It is known that CdO4SnZn [Ama2] has an ML-estimated E_g of 2.07 electronvolts.

Furthermore, CsDySe2 exhibits an ML-estimated energy gap of 2.92 electronvolts.

Caption: As3Ba6Gd4S21Sb3 unit cell. ML-estimated band gap E_g: 1.7 eV.

At ambient conditions the ML-estimated band gap energy of Ga1.2Sb0.8Se0.06 is 0.57 electron volts.

ML-estimated bandgap of In0.12Ga0.88Sb at 300 K: 0.71 electronvolts

Take the ML-estimated band gap of MoNNa5Se4 to be 1.8 electron volts.

The ML-estimated band gap of EuIn3Pb2O8 is generally given as 2.74 electron volts.

At room temperature, AlRb2S4Sb [P2_1/m] has an ML-estimated fundamental gap of 2.17 eV.

For CoO5Ta2, the room-temperature ML-estimated fundamental gap is 2.27 electronvolts.

Here we consider Al2EuSe6Si, which has an ML-estimated energy gap of 2.79 eV.

The ML-estimated band gap of Cs2I2.35PbBr3.65 is roughly 1.51 electron volts.

The room-temperature ML-estimated E_g of Ag2As2Se6Sn comes to 1.49 eV.

The room-temperature ML-estimated band gap in Cd0.97Zn0.03Te is 1.3 electron-volts.

- Hg0.64Zn0.36S: ML-estimated band gap ~ 1.54 electron volts

K2O6TeTi / ML-estimated band gap E_g / 2.99 electron volts

props['Ga1.9Sn0.1O3']['ML-estimated bandgap'] = '5.02 electron volts'